Output of a DFT surrogate for possibly hypothetical materials (not simulated directly)

When CsNa2Pa3Se6S3 (Cmcm) is calculated with ML-r2SCAN+rVV10, the minimum lattice contribution to the thermal conductivity is 0.40 W/(m·K). When RbSr2PaH2Br8 (Fdd2) (at 300 K) is calculated with ML-r2SCAN, the phonon thermal conductivity for a grain size of 100 nm is 0.34 W/(m·K). When RaInF5 (Immm) is calculated with ML-r2SCAN, the energy separation between the two highest valence bands is 0.05 eV. We ran ML-r2SCAN on Tb6Al3Cr5Re (P4mm) and found that its D(EF) is 0.53 per eV per atom.